Machine-learning estimates, not calculations

Formula, Theory, Remark, Work of separation [J m-2]
Rb₂PtCl₆ (111)/TbPO₄ (100) stack, ML-estimated r²SCAN+rVV10, -, 0.51
Ti-terminated Ti₂GaC (0001) (211 MAX type) covered by Li (110), ML-estimated r²SCAN+rVV10, "this method has passed no lab check, and failed one on pairs that react", 2.05
TiB₂ (0001)/cubic La (100) stack, ML-estimated r²SCAN+rVV10, -, 4.04
TiSi (210)/Zr₃GeO₈ (001) stack, ML-estimated r²SCAN+rVV10, this method failed a lab check: work of separation, 1.9